Task: estimate the ML-r²SCAN result for RhZr3S6 (R-3).
Answer: predicted bandgap energy 0.00 eV

Q: What does ML-r2SCAN+U give for trigonal Sr₃CrV₂O₉ (P3̄m1)?
A: The E_f is -2.91 eV per atom.